Surrogate-model predictions

* baddeleyite-type HfO2, sodium at an interstitial site neighboring an indium-on-hafnium substitution: ML-estimated DFT-HSE06 (remark: shallow levels aren't counted) (0/+1) defect level above the top of the valence band 0.33 eV
* alpha-Al2O3 [R-3c], sodium at an interstitial site neighboring copper at an interstitial site: ML-estimated DFT-HSE06 (remark: shallow levels aren't counted) (+3/+4) defect level below the bottom of the conduction band 7.65 eV
* 3C-SiC [F-43m], chlorine-on-carbon substitution neighboring a boron-on-silicon substitution: ML-estimated DFT-HSE06 binding energy of the complex (energy cost of separating the pair) for B_{Si}⁻¹ + Cl_{C}⁺³ ⇌ (B_{Si}-Cl_{C})⁺² 3.07 eV
* bixbyite In2O3 [Ia-3], F on O's site next to Li on In's site: estimated DFT-HSE06 binding energy of the complex (energy cost of separating the pair) for neutral pair from neutral constituents 2.63 eV
* 2H-MoS2 [P63/mmc], strontium-on-molybdenum substitution neighboring a strontium-on-molybdenum substitution: ML-predicted DFT-HSE06 binding energy of the complex (energy cost of separating the pair) for Sr_{Mo}⁻² + Sr_{Mo}⁻¹ ⇌ (Sr_{Mo}-Sr_{Mo})⁻³ 0.12 eV
* AlN, chlorine-on-nitrogen substitution neighboring a boron-on-aluminum substitution: ML-predicted DFT-HSE06 (remark: shallow levels aren't counted) (+1/+2) defect level above the top of the valence band 4.57 eV
* fluorite-type CaF2 [Fm-3m], migration of the platinum interstitial, singly positive: estimated DFT-r2SCAN migration barrier 1.66 eV
* tetragonal ZrO2 [P42/nmc], migration of the sulfur interstitial, net charge 0: estimated DFT-r2SCAN migration barrier 0.88 eV
* Si, sodium at an interstitial site neighboring a substitutional antimony impurity: ML-estimated DFT-HSE06 (remark: shallow levels aren't counted) (0/+2) defect level above the top of the valence band 0.98 eV
* rock-salt TaC [Fm-3m], migration of the Te_{C}–V_{C} pair: ML-estimated DFT-r2SCAN migration barrier 6.19 eV
* bixbyite Sc2O3 [Ia-3], migration of the Ca_{Sc}–V_{Sc} pair, net charge -4: ML-predicted DFT-r2SCAN migration barrier 2.57 eV
* InGaZnO4 [P2/m], O on Zn's site next to interstitial O, an ordered alloy: ML-estimated DFT-HSE06 binding energy of the complex (energy cost of separating the pair) for neutral pair from neutral constituents 1.61 eV
* rutile (TiO2), copper at an interstitial site neighboring a niobium-on-titanium substitution: estimated DFT-HSE06 (remark: shallow levels aren't counted) (0/+1) defect level above the top of the valence band 3.13 eV
* hexagonal La2O3 [P-3m1], Ca on La's site next to interstitial Fe: estimated DFT-HSE06 binding energy of the complex (energy cost of separating the pair) for Ca_{La}⁻¹ + Fe_{i}⁺³ ⇌ (Ca_{La}-Fe_{i})⁺² 0.93 eV
* wurtzite BeO [P63mc], migration of the carbon interstitial, net charge 0: ML-DFT-HSE06 migration barrier 2.02 eV
* quartz (SiO2) [P3221], zirconium-on-silicon substitution neighboring a phosphorus-on-oxygen substitution: ML-predicted DFT-HSE06 binding energy of the complex (energy cost of separating the pair) for neutral pair from neutral constituents 0.33 eV
* InP, indium monovacancy neighboring a nickel-on-indium substitution: surrogate DFT-HSE06 binding energy of the complex (energy cost of separating the pair) for neutral pair from neutral constituents 0.6 eV
* zircon (ZrSiO4), nickel-on-silicon substitution neighboring a nitrogen-on-oxygen substitution: surrogate DFT-HSE06 binding energy of the complex (energy cost of separating the pair) for N_{O}⁺¹ + Ni_{Si}⁰ ⇌ (N_{O}-Ni_{Si})⁺¹ 2.25 eV
* zinc-blende Si0.5Ge0.5, sodium at an interstitial site neighboring an oxygen-on-germanium substitution, chemically ordered alloy: ML-estimated DFT-HSE06 binding energy of the complex (energy cost of separating the pair) for O_{Ge}⁰ + Na_{i}⁺¹ ⇌ (O_{Ge}-Na_{i})⁺¹ 0.87 eV
* ZnO, migration of the tin interstitial, net charge 0: ML-DFT-r2SCAN migration barrier 0.94 eV
* hexagonal BN, zirconium-on-boron substitution neighboring a strontium-on-boron substitution: ML-predicted DFT-HSE06 (remark: shallow levels aren't counted) (0/+1) defect level above the top of the valence band 1.7 eV
* zinc-blende GaAs [F-43m], Ga on As's site next to Re on Ga's site: surrogate DFT-HSE06 (remark: shallow levels aren't counted) (−2/−1) defect level above the top of the valence band 1.21 eV
* Ga2O3 [C2/m], N migration by the interstitial mechanism, β-phase, charge +5: ML-DFT-r2SCAN migration barrier 1.67 eV
* ordered Hf0.5Zr0.5O2 [Pc], tungsten-on-hafnium substitution neighboring an aluminum-on-hafnium substitution, chemically ordered alloy: ML-predicted DFT-HSE06 (remark: shallow levels aren't counted) (−1/0) defect level below the bottom of the conduction band 1.85 eV
* MgO [Fm-3m], F on O's site next to Lu on Mg's site: ML-DFT-HSE06 binding energy of the complex (energy cost of separating the pair) for neutral pair from neutral constituents 0.77 eV
* zinc-blende GaP [F-43m], Nb on Ga's site next to interstitial Cr: surrogate DFT-HSE06 (remark: shallow levels aren't counted) (+1/+2) defect level above the top of the valence band 0.66 eV
* GaN, yttrium-on-gallium substitution neighboring a germanium-on-gallium substitution: ML-predicted DFT-HSE06 binding energy of the complex (energy cost of separating the pair) for Ge_{Ga}⁺¹ + Y_{Ga}⁰ ⇌ (Ge_{Ga}-Y_{Ga})⁺¹ 0.06 eV
* CdTe, migration of the F_{Te}–V_{Te} pair, singly positive: ML-estimated DFT-r2SCAN migration barrier 1.6 eV
* rutile SnO2 [P42/mnm], La on Sn's site next to Si on Sn's site: ML-predicted DFT-HSE06 binding energy of the complex (energy cost of separating the pair) for E_F at the VBM 0.77 eV
* Ge, substitutional platinum impurity neighboring a substitutional nitrogen impurity: ML-DFT-HSE06 binding energy of the complex (energy cost of separating the pair) for N_{Ge}⁻¹ + Pt_{Ge}⁰ ⇌ (N_{Ge}-Pt_{Ge})⁻¹ 1.4 eV
* diamond (C), lithium at an interstitial site neighboring a substitutional scandium impurity: estimated DFT-HSE06 (remark: shallow levels aren't counted) (0/+1) defect level above the top of the valence band 0.92 eV
* GeO2 [P3121], Lu migration by the interstitial mechanism, α-quartz, charge +1: ML-estimated DFT-HSE06 migration barrier 1.54 eV